A fitted model's guesses for real and hypothetical materials (not simulated directly).

When a cerium dopant on a silicon site (CeSi) in 9R-BaSiO3 is calculated with ML-HSE06 (remark: further charges may be stable), the (0/-1) defect level above the top of the valence band is 3.71 eV.

We ran ML-r²SCAN on VB2 on AlGaSb2(001) and found that its energy per unit interface area is 1.60 J m⁻².

We ran ML-r²SCAN+U on a single Zn ↔ Ni site swap in Zn7NiO8 (P4/mmm) (charge: 0) and found that its energy cost of swapping two nearby atoms is -0.10 eV.

When ZrRuSi on Ge(001) is calculated with ML-r²SCAN with HSE06 band edges (remark: this method failed a lab check), the Schottky barrier height for electrons is 0.46 eV.

We ran ML-r²SCAN on V6Mo5Pt (Immm) and found that its plasma frequency ωp is 4.66 eV.

We ran ML-r²SCAN+rVV10 with HSE06 band edges on S on F's site in CH10AlFN2O6P2 (Cmcm) (remark: further charges may be stable) and found that its (+1/0) defect level above the top of the valence band is 2.09 eV.

When a vacant silver site (VAg) in Ag2ZnGeS4 (I-4) is calculated with ML-r²SCAN with HSE06 band edges (remark: further charges may be stable), the (0/-1) defect level above the top of the valence band is 0.10 eV.

When a-Mg0.77H0.18C0.05 (2.357 g/cm3) is calculated with ML-r²SCAN+rVV10 (remark: a learned potential made the glass), the formation energy per atom is 0.10 eV per atom.

We ran ML-r²SCAN on TiNbPt14 (P4/mmm) and found that its formation energy per atom is -0.45 eV per atom.

When CaLaY4Mn5CoPd2 (Cm) is calculated with ML-r²SCAN, the estimated energy band gap is 0.00 eV.

We ran ML-r²SCAN with HSE06's shift on amorphous Mg14Sb12As74 (remark: a learned potential made the glass; this method failed a lab check) and found that its estimated optical band gap Eg from the Tauc plot is 0.98 eV.

We ran ML-r²SCAN+rVV10 on Ba2ZnS3 (Pnma) (remark: without LO-TO splitting) and found that its maximum zone-center phonon frequency (no LO-TO splitting) is 317 cm^-1.

When LaPd6Pt6 (Immm) is calculated with ML-r²SCAN, the formation energy per atom is -0.34 eV per atom.

When Cd3Ge2Cl10 (R-3m) is calculated with ML-HSE06, the estimated energy band gap is 3.94 eV.

When a NiGe(001) (Pnma)/MnF2(100) (P42/mnm) stack is calculated with ML-r²SCAN+rVV10 (remark: this method failed a lab check), the work of interfacial separation is 0.62 J m⁻².

When LaPt2VSb (P21/m) is calculated with ML-r²SCAN, the formation energy per atom is -0.92 eV per atom.